orthorhombic Ag2Ca2Ni (No. 38); ML-r2SCAN; largest principal plasma frequency 4.75 eV